- monoclinic C10H13BrN2O4 (space group No. 4): ML-r2SCAN+rVV10 shifted to the HSE06 gap direct-transition absorption coefficient α(589 nm) 0.0 per μm
- tetragonal CsKMnH2 (space group No. 107): ML-r2SCAN shifted to the HSE06 gap direct-transition absorption coefficient α(589 nm) 1.6 per μm